Task: estimate the ML-r²SCAN result for the (112) surface of Co<sub>9</sub>TiSr<sub>2</sub> (space group P4/mmm, No. 123).
Answer: E<sub>vac</sub> − E<sub>F</sub> 3.11 eV

Q: What does ML-r²SCAN give for Al<sub>3</sub>RuLa<sub>2</sub>Sb<sub>4</sub> (space group P-4m2, No. 115)?
A: The free-carrier plasma frequency is 3.68 eV.